Se solute in hcp Co at 500 K by ML-DFT (r2SCAN) → grain boundary segregation free energy -0.73 eV